Approximate values from a learned model for possibly hypothetical materials:

According to ML-DFT-r2SCAN, Li3Pd3Be2 (space group P-62m, #189) has a formation energy of -0.38 eV/atom. According to ML-DFT-r2SCAN, Mg2NiPt9 (space group P4/mmm) has a formation energy of -0.44 eV/atom. At the ML-DFT-r2SCAN level, HfSi2N4 (space group R-3) shows a formation energy of -1.39 eV/atom. At the ML-DFT-r2SCAN level, Ir13Pb2 (space group P-1, #2) shows a formation energy of 0.09 eV/atom.